# Neural-network predictions for materials that may not exist (not first-principles results)

When the (21-31) surface of Th2GeTe (R-3m) is calculated with ML-r2SCAN, the vacuum work function is 3.34 eV.

When Co as a dilute alloying solute in hexagonal Ag (P6₃/mmc) is calculated with ML-r2SCAN, the impurity solution energy relative to its pure element is 1.17 eV.

We ran ML-HSE06 on monoclinic NbAl₁₀Cd₁₀Ge₇Bi₈ (Cm) and found that its estimated energy band gap is 0.00 eV.

When tetragonal Ca₂Zr₈Fe₂Ti₅Si₃ (1 0 3) (I4/m) is calculated with ML-r2SCAN+rVV10, the surface energy is 1.70 J m⁻².

We ran ML-r2SCAN+rVV10 on amorphous Ta₉H (2.291 g/cc) (remark: a learned potential made the glass) and found that its energy of formation ΔEf is 0.29 eV atom⁻¹.

When C4H2N4S4 (C2/c) is calculated with ML-r2SCAN+rVV10, the me* is 3.7 m₀.

When amorphous Al₁₂.₄Sn₁₀.₉Hf₇.₉Zn₆.₄O₆₂.₅ is calculated with ML-r2SCAN+rVV10 (remark: a learned potential made the glass), the density is 6.23 g/cm^3.

When orthorhombic GaKSb₄ (I2₁2₁2₁) is calculated with ML-r2SCAN, the B0 is 19.9 GPa.

When Li12CaMg7F28 (P21/c) is calculated with ML-r2SCAN, the me* is 0.65 m₀.

We ran ML-r2SCAN+rVV10 on K(110) grown on MgS(100) (remark: this method failed a lab check) and found that its W_sep is 0.21 J m⁻².

When the (0001) surface of Fr2KBr3 (P-3m1) (from the bulk band edges) is calculated with ML-HSE06, the valence band maximum below the vacuum level is 6.07 eV.

When tetragonal Bi₂YO₄I (P4/mmm) is calculated with ML-r2SCAN, the G-modulus is 41.6 GPa.

When 2L-ZrTeS is calculated with ML-r2SCAN+rVV10 (remark: this method failed a lab check), the work of separation W_sep is 0.283 J m⁻².

When rhombohedral Au₂Pt₃ (101̄0) (R3̄m) is calculated with ML-r2SCAN, the adsorption energy of CO calculated with the r²SCAN functional is -1.75 eV.

We ran ML-HSE06 on monoclinic ordered Ba₀.₂₅Sr₁.₇₅InO₃Cl (Cm) and found that its estimated energy band gap is 3.41 eV.

When CsVSe2S (P-1) is calculated with ML-r2SCAN+rVV10, the hole effective mass mp* is 2.03 m₀.

When the Ge(100)/ZnTe(110) heterojunction is calculated with ML-r2SCAN+rVV10 with HSE06 band edges, the valence band offset (Ge relative to ZnTe) is 0.89 eV.

When 2L-Pd₂PtS₆ is calculated with ML-r2SCAN+rVV10 (remark: this method failed a lab check), the work of separation W_sep is 0.351 J m⁻².

When a largely disordered MgNi/a-ZrO₂ stack, with 4.5 interfacial O atoms per nm² is calculated with ML-r2SCAN (remark: a learned potential made the glass; this method failed a lab check), the metal gate effective work function is 3.66 eV.

When triclinic GaPSeS₃ (P1) is calculated with ML-r2SCANh, the high-frequency dielectric constant ε∞ is 5.31.

When a Tl₃Nb/a-Al₂O₃ stack is calculated with ML-r2SCAN (remark: a learned potential made the glass), the work per unit area to separate the interface without relaxation is 0.35 J m⁻².

When amorphous Si59Ti41 oxynitride with 35% N is calculated with an ML model of a learned potential, the density is 3.22 g/cm^3.

We ran ML-r2SCAN on the (102) surface of Mn6FeRh (P4/mmm) and found that its vacuum work function is 4.20 eV.

We ran ML-r2SCAN on trigonal ordered Hg₀.₁₂₅Zn₀.₈₇₅O (P3m1) and found that its κL (avg., isotopically pure, 300 K, r2SCAN-BTE) is 8.0 W/m-K.